{"formula": "Sc5Ge3P", "sg": "Pnnm", "xc": "ML-r2SCAN", "bulk modulus [GPa]": 88}
{"formula": "Cd4Si3Ge3O16", "sg": "I-42m", "xc": "ML-r2SCAN", "average lattice thermal conductivity κL at 300 K without isotope scattering (Boltzmann transport equation, r2SCAN) [W/(m K)]": 2.47}
{"formula": "Y6Tl3Ge3IrCl12", "sg": "P-1", "case": "at 300 K", "xc": "ML-r2SCAN+rVV10", "phonon thermal conductivity of the isotopically pure crystal [W/(m K)]": 0.72}
{"formula": "SrHfP₂O₈", "sg": "C2/m, #12", "xc": "ML-r2SCAN", "remark": "without LO-TO splitting", "highest optical phonon frequency at Γ [cm^-1]": 1198}
{"formula": "Fd-3m LaNi2(111) on P21/c ZrO2(110)", "xc": "ML-r2SCAN+rVV10", "remark": "this method failed a lab check", "work of separation W_sep [J m⁻²]": 1.85}
{"formula": "N₈H₅ClO₄", "sg": "P1̄, #2", "xc": "ML-r2SCAN+rVV10", "electron effective mass [m0]": 8.5}
{"formula": "Al₀.₈₂C₀.₀₉N₀.₀₉ glass (mass density 2.320 g cm⁻³)", "xc": "ML-r2SCAN+rVV10", "remark": "a learned potential made the glass", "tensile modulus [GPa]": 121}
{"formula": "In₇Ag₆Si₃P₁₂", "sg": "P4̄, #81", "xc": "ML-r2SCAN+rVV10", "bulk modulus [GPa]": 76}
{"formula": "Nb₂Se/InAlAs₂(001) Schottky junction", "xc": "ML-r2SCAN with HSE06 band edges", "remark": "this method failed a lab check", "Ec − EF at the interface [eV]": 0.59}
{"formula": "AlSiOxNy glass (Al:Si = 57:43, O:N = 84:16)", "xc": "ML-r2SCAN+rVV10", "remark": "a learned potential made the glass", "tensile modulus [GPa]": 134}
{"formula": "amorphous ErScO₃/GaN gate stack", "xc": "ML-r2SCAN with hybrid band edges", "remark": "a learned potential made the glass; this method failed a lab check; 4f levels left out", "conduction-band offset ΔEc (barrier for electrons) [eV]": 1.55}
{"formula": "Ba2GeO4", "sg": "I4/mmm", "case": "Ge on Ba's site, in the growth that favours it most", "xc": "ML-r2SCAN with HSE06 band edges", "remark": "further charges may be stable", "E_form (EF at midgap) [eV]": 2.60}
{"formula": "GaLa₂N₃", "sg": "P3̄m1, #164", "case": "(101̄1) face, from the bulk band edges", "xc": "ML-HSE06", "ionization energy [eV]": 3.34}
{"formula": "IrNi", "sg": "I4₁/amd, #141", "case": "neutral missing Ir atom, Ir-rich chemical potentials", "xc": "ML-r2SCAN", "formation energy E_f [eV]": 1.76}
{"formula": "WLa₂O₆", "sg": "P2₁2₁2₁, #19", "case": "substitutional Zr on the La site", "xc": "ML-r2SCAN with HSE06 band edges", "remark": "further charges may be stable", "(+1/0) thermodynamic transition level above the valence band edge [eV]": 3.80}
{"formula": "Mo₃CrCa₂Sr₂O₁₆", "sg": "P2₁/c, #14", "xc": "ML-r2SCAN", "effective mass (holes) [m0]": 17.0}